| Formula | Functional | Remark | Result |
|---|---|---|---|
| rhombohedral CdCl₂(0001)/hexagonal CuAlO₂(112̄0) heterostructure | ML-r2SCAN+rVV10 with HSE06 band edges | - | valence band discontinuity ΔEv (positive if higher in CdCl₂) -3.52 eV |
| cubic SnTe(100)/cubic AlP(110) heterostructure | ML-r2SCAN+rVV10 with HSE06 band edges | - | valence band discontinuity ΔEv (positive if higher in SnTe) 1.49 eV |
| monazite NdPO₄(001)/hexagonal MoS₂(0001) heterostructure, fit 2 | ML-r2SCAN+rVV10 with HSE06 band edges | 4f levels left out | valence band discontinuity ΔEv (positive if higher in NdPO₄) -2.71 eV |
| monoclinic TiS₃(101)/trigonal SiO₂(011̄1) heterostructure, fit 3 | ML-r2SCAN+rVV10 with HSE06 band edges | - | valence band discontinuity ΔEv (positive if higher in TiS₃) 3.56 eV |
| Fddd RuAl2(111) on I-42d CuGaS2(110) | ML-r2SCAN+rVV10 with HSE06 band edges | - | valence band discontinuity ΔEv (positive if higher in RuAl₂) 1.40 eV |
| cubic MnSe(100)/cubic Ge(110) heterostructure | ML-r2SCAN+rVV10 with HSE06 band edges | - | valence band discontinuity ΔEv (positive if higher in MnSe) -0.96 eV |
| P-3m1 SnSe2(0001) on R-3c CaCO3(0001), fit 2 | ML-r2SCAN+rVV10 with HSE06 band edges | - | valence band discontinuity ΔEv (positive if higher in SnSe₂) 0.79 eV |
| hexagonal GaN(0001)A/tetragonal CuGaS₂(110) heterostructure | ML-r2SCAN+rVV10 with HSE06 band edges | - | valence band discontinuity ΔEv (positive if higher in GaN) -1.19 eV |